Estimated by a model fitted to DFT

Task: estimate the ML-estimated HSE06 result for an O interstitial complexed with a substitutional C impurity at the O site in hexagonal La₂O₃ (remark: shallow levels aren't counted).
Answer: transition level above valence band (0/-2) 3.59 eV

Task: estimate the estimated r2SCAN result for Zr migration by the interstitial mechanism in SiO2 in P3221 (α-quartz, charge +4).
Answer: migration barrier 1.01 eV

Task: estimate the estimated HSE06 result for interstitial Ni complexed with a substitutional Sc impurity at the Zn site in cubic TeZn.
Answer: binding energy (positive if they attract) (Sc_Zn(+1) + Ni_i(+1) → Sc_Zn–Ni_i(+2)) -0.18 eV

Task: estimate the ML-predicted HSE06 result for a substitutional Si impurity at the O site complexed with a substitutional Be impurity at the Ti site in antiferrodistortive O₃SrTi (remark: shallow levels aren't counted).
Answer: transition level above valence band (0/-2) 2.69 eV

Q: What does ML-estimated HSE06 give for a Si-on-O antisite defect complexed with a substitutional Ge impurity at the Hf site in zircon-type HfO₄Si?
A: The binding energy (positive if they attract) (between neutral defects) is 2.42 eV.

Task: estimate the ML-predicted r2SCAN result for the Sn–vacancy pair moving on the Si sublattice in diamond-cubic Si in Fd3̄m (q = +1).
Answer: migration barrier 1.89 eV

Q: What does ML-HSE06 give for a substitutional Cl impurity at the C site complexed with a substitutional Bi impurity at the C site in 4H-CSi (remark: shallow levels aren't counted)?
A: The transition level above valence band (+4/+3) is 1.32 eV.

Task: estimate the ML-predicted HSE06 result for interstitial N complexed with a substitutional C impurity at the Se site in 2H-Se₂W in P6₃/mmc.
Answer: binding energy (positive if they attract) (between neutral defects) 2.67 eV